Surrogate-model predictions

When a Fm-3m Na<sub>2</sub>S (111)/Fd-3m Si (111) stack is calculated with ML-estimated r2SCAN+rVV10, the work of interfacial separation is 0.74 J m⁻². We ran ML-estimated r2SCAN+rVV10 on P63/mmc Hf(10-11) on C2/c LaNbO4(010) (remark: this method failed a lab check: work of separation) and found that its work of interfacial separation is 1.91 J m⁻². We ran ML-estimated r2SCAN+rVV10 on a P-3m1 Ag<sub>2</sub>F (10-10)/R3m Sb<sub>2</sub>TeSe<sub>2</sub> (0001) stack (remark: this method failed a lab check: work of separation) and found that its work of interfacial separation is 0.61 J m⁻². We ran ML-estimated r2SCAN+rVV10 on a Fd-3m Ti<sub>2</sub>C (110)/I-43d Sc<sub>4</sub>C<sub>3</sub> (110) stack (remark: this method failed a lab check: work of separation) and found that its work of interfacial separation is 3.25 J m⁻². We ran ML-estimated r2SCAN+rVV10 on a Fm-3m Cs<sub>2</sub>SnCl<sub>6</sub> (110)/Cmc2<sub>1</sub> BaZnF<sub>4</sub> (010) stack and found that its work of interfacial separation is 0.19 J m⁻². We ran ML-estimated r2SCAN+rVV10 on Sr (111)/rock salt-type VN (001) (remark: this method has passed no lab check, and failed one on pairs that react) and found that its work of separation (WoS) is 1.32 J m⁻². We ran ML-estimated r2SCAN+rVV10 on an I4/mcm Cr<sub>5</sub>B<sub>3</sub> (101)/Fm-3m RbF (100) stack (remark: this method failed a lab check: work of separation) and found that its work of interfacial separation is 0.64 J m⁻². When a Fm-3m ScAs (100)/C2/c V<sub>2</sub>Se<sub>9</sub> (110) stack is calculated with ML-estimated r2SCAN+rVV10 (remark: this method failed a lab check: work of separation), the work of interfacial separation is 0.45 J m⁻². We ran ML-estimated r2SCAN+rVV10 on P6/mmm SrAg5(0001) on R-3m Bi3Se4(0001) and found that its work of interfacial separation is 1.12 J m⁻². We ran ML-estimated r2SCAN+rVV10 on a Pnma Cd<sub>2</sub>GeAs<sub>4</sub> (001)/P6/mmm Li<sub>3</sub>N (10-10) stack and found that its work of interfacial separation is 0.54 J m⁻². When a P4/mbm Hf<sub>3</sub>Si<sub>2</sub> (110)/Pnma Ca<sub>2</sub>Si (001) stack is calculated with ML-estimated r2SCAN+rVV10 (remark: this method failed a lab check: work of separation), the work of interfacial separation is 2.09 J m⁻². We ran ML-estimated r2SCAN+rVV10 on a P-6m2 WC (10-10)/Pm-3m LuPd (100) stack and found that its work of interfacial separation is 4.49 J m⁻². When P-62m Pd2Ge(11-21) on Pm-3m CuAu3(111) is calculated with ML-estimated r2SCAN+rVV10, the work of interfacial separation is 2.41 J m⁻². When Ir(111) on TiSi-ended Ti5Si3(10−11) (Mn5Si3 structure) is calculated with ML-estimated r2SCAN+rVV10 (remark: this method has passed no lab check, and failed one on pairs that react), the work of separation (WoS) is 5.17 J m⁻². When Pnma Ni2Si(001) on Fm-3m La(111) is calculated with ML-estimated r2SCAN+rVV10, the work of interfacial separation is 3.32 J m⁻². We ran ML-estimated r2SCAN+rVV10 on a Pm-3m HoTl (111)/R-3m Bi (0001) stack and found that its work of interfacial separation is 1.54 J m⁻². When Cmcm ZrSi2(021) on P63/mmc Dy(10-11) is calculated with ML-estimated r2SCAN+rVV10, the work of interfacial separation is 2.87 J m⁻². When Ce (001)/berlinite-type GaPO<sub>4</sub> (01−12) is calculated with ML-estimated r2SCAN+rVV10 (remark: this method failed a lab check: a work of adhesion's change between two substrates), the work of separation (WoS) is 2.29 J m⁻². When an I4/mmm MoSi<sub>2</sub> (110)/I4/m Zr<sub>5</sub>Te<sub>4</sub> (100) stack is calculated with ML-estimated r2SCAN+rVV10, the work of interfacial separation is 1.14 J m⁻². We ran ML-estimated r2SCAN+rVV10 on a P4/mmm MnIr (110)/P2<sub>1</sub>3 PtAl (111) stack and found that its work of interfacial separation is 3.96 J m⁻². We ran ML-estimated r2SCAN+rVV10 on a P6<sub>3</sub>/mmc Sc<sub>2</sub>O<sub>2</sub>S (0001)/I4<sub>1</sub>/amd TbVO<sub>4</sub> (100) stack and found that its work of interfacial separation is 1.13 J m⁻². When an I4/mmm In (001)/Pmmn Ag<sub>3</sub>Sn (001) stack is calculated with ML-estimated r2SCAN+rVV10, the work of interfacial separation is 1.2 J m⁻². When a Pnnm RuP<sub>2</sub> (010)/P2<sub>1</sub>2<sub>1</sub>2<sub>1</sub> ZnO<sub>2</sub>H<sub>2</sub> (001) stack is calculated with ML-estimated r2SCAN+rVV10, the work of interfacial separation is 1.29 J m⁻². When TiAl (101)/FeB-type HfSi (111) is calculated with ML-estimated r2SCAN+rVV10 (remark: this method has passed no lab check, and failed one on pairs that react), the work of separation (WoS) is 3.08 J m⁻².